Neural-network predictions for possibly hypothetical materials (not simulated directly)

[ML-r2SCAN] HfMn2Au [P4/mmm, No. 123]: estimated band gap = 0.00 eV
[ML-HSE06 with spin–orbit coupling] interface of In0.875Ga0.125As0.4375P0.5625 with Al0.6875Ga0.3125As0.125Sb0.875, strained to InP (001) (remark: this method failed a lab check): Ev(In0.875Ga0.125As0.4375P0.5625) - Ev(Al0.6875Ga0.3125As0.125Sb0.875) = -0.69 eV
[ML-r2SCAN] a-Co–Fe–Hf (62 at.% Co, 25 at.% Fe and 13 at.% Hf) (remark: a learned potential made the glass; the modulus is about 15% above a fully relaxed glass's): elastic modulus (E) = 151 GPa
[ML-r2SCAN] Ta2ZnAl [Amm2, No. 38]: formation energy from the elements = -0.19 eV per atom
[ML-r2SCAN] amorphous Si85Sc11Sr4 oxynitride with 27% N (remark: a learned potential made the glass): estimated energy gap including band tails = 3.33 eV
[ML-r2SCAN] crystalline YPt/a-HfO2 (remark: a learned potential made the glass; this method failed a lab check): WF_eff = 3.51 eV
[ML-r2SCAN] Zr2TiGeO8 [I-42m, No. 121]: formation energy from the elements = -3.14 eV per atom
[ML-r2SCAN] largely disordered V3Ru/a-Al2O3 (remark: a learned potential made the glass): unrelaxed work of separation = 3.15 J m-2